Machine-learning estimates, not calculations

| Formula | Case | Theory | Remark | Result |
|---|---|---|---|---|
| theta-Al<sub>2</sub>O<sub>3</sub> | Ge-for-Al substitution adjacent to an interstitial Fe atom | ML-hybrid DFT (HSE06) | shallow levels aren't counted | trap level E<sub>t</sub> − E<sub>v</sub> (+4/+3) 0.21 eV |
| m-ZrO<sub>2</sub> | Lu-for-Zr substitution adjacent to an interstitial N atom | ML-hybrid DFT (HSE06) | shallow levels aren't counted | trap level E<sub>t</sub> − E<sub>v</sub> (0/-2) 2.8 eV |
| 4H-SiC | Cl-for-C substitution adjacent to an interstitial Na atom | estimated hybrid DFT (HSE06) | shallow levels aren't counted | trap level E<sub>t</sub> − E<sub>v</sub> (+4/+3) 1.11 eV |
| low quartz (SiO<sub>2</sub>) | Se-for-O substitution adjacent to an interstitial Be atom | ML-predicted hybrid DFT (HSE06) | shallow levels aren't counted | trap level E<sub>t</sub> − E<sub>v</sub> (+2/0) 4.77 eV |